These notes report only estimates from a machine-learned model of what the named methods would give, not calculations or measurements. Some random noise has been added.

The ML-estimated hybrid DFT (HSE06) prediction for the sequential binding energy (energy with which the preformed neutral cluster holds one further neutral interstitial) of a single P3V defect in diamond-cubic Ge (Fd-3m) with Mn at an interstitial site attached is 4.0 eV.
Turning to the Bi-Bi pair (Bi_O–Bi_O) in tetragonal GeO2, the ML-estimated hybrid DFT (HSE06) binding energy (positive if they attract) (between neutral defects) amounts to -0.6 eV.
Going by ML-estimated r²SCAN+rVV10, the relaxed separation work for Mo2C(111) (ζ-Fe2N structure) coated with In(101), with a sheet density of 3.1e14 H atoms per cm² at the boundary (remark: this method has passed no lab check, and failed one on pairs that react) should be about 2.0 J/m2.
According to ML-estimated DFT (r2SCAN), the energy of segregation (dopant at the optimal interface site minus dopant in the semiconductor) for As substituting for Si at the boundary between Si(110) and a film of YGe (remark: an idealized interface) equals -1.3 eV.
When Sb(0001) on GaN(11-20) (wurtzite structure) with Ti at a coverage of 0.57 ML where the two meet (remark: this method failed its lab check) is treated with ML-estimated r²SCAN+rVV10, the work of separation (relaxed, with the impurity staying on whichever surface gives the lower energy) is about 1.48 J/m2.
At the ML-estimated DFT (r2SCAN) level, the relaxed work of separation (impurity left on the energetically preferred surface) for a film of Mg(0001) on Sc2O3(110) (bixbyite structure) with 4.4e14 atoms/cm² of Cl at the interface (remark: not checked against measurements) is about 0.6 J/m2.
We report the ML-estimated hybrid DFT (HSE06) binding energy (positive if they attract) (between neutral defects) for the Ba_Zr–V_Zr center in baddeleyite (zirconia) as 2.11 eV.
Going by ML-estimated hybrid DFT (HSE06), the association energy (positive if bound) for neutral pair from neutral constituents for the Cl-Ru pair (ClSi–RuSi) in Si should be 2.4 eV.
ML-estimated hybrid DFT (HSE06) | the vacancy-Nb pair (Vac_Al–Nbᵢ) in AlAs | binding energy (positive if they attract) (between neutral defects) | 5.08 eV
With exchange and correlation described by ML-estimated hybrid DFT (HSE06), the binding energy (positive if they attract) (between neutral defects) for the Pt-vacancy pair (Pt$_{Ge}$–V$_{Ge}$) in Ge is 1.80 eV.
ML-estimated r²SCAN+rVV10 puts the interfacial work of separation (both surfaces relaxed, impurity retained by the one that binds it more strongly) for an interface holding an amount of S equivalent to 0.62 ML between Pb(001) and RhSi(110) (FeSi structure) (remark: this method has passed no lab check, and failed one on pairs that react) at about 0.6 J/m2.
We report the ML-estimated hybrid DFT (HSE06) binding energy (positive if they attract) (between neutral defects) for a defect pair of an oxygen dopant on a germanium site and hafnium at an interstitial site in zinc-blende SiGe (F-43m, ordered alloy) as 2.78 eV.
What does ML-estimated DFT (r2SCAN) give for the relaxed adhesion energy (work per area to split the interface, minimized over which surface keeps the impurity) of Sn(100) on YF3(001) (β-YF3 structure) with Cr at a dose of 5.7e14 cm^-2 trapped beneath the film (remark: not checked against measurements)? 0.3 J/m2.
This section concerns an As_S-Pt_i pair in zinc-blende ZnS (F-43m), whose binding energy (positive if they attract) (between neutral defects) in ML-estimated hybrid DFT (HSE06) is 3.00 eV.
